Crystal; Symmetry; Theory; Remark; Result
orthorhombic SiPd5; Cmmm, #65; ML-r²SCAN; -; elastic modulus c12 168 GPa
hexagonal Ti2Y2S; P-6m2, #187; ML-r²SCAN; -; absorption cross section per unit volume of a small sphere in water from 700 to 1350 nm 5.3 μm²/μm³
orthorhombic AuBaSeF; Pmn2_1, #31; ML-r2SCAN shifted to the HSE06 gap; -; direct absorption onset at α = 10 μm⁻¹ 3.2 eV
Pb(001) on TiN(001) (rock salt structure); -; ML-r2SCAN+rVV10; this method failed a lab check; equilibrium wetting angle θeq 25 degrees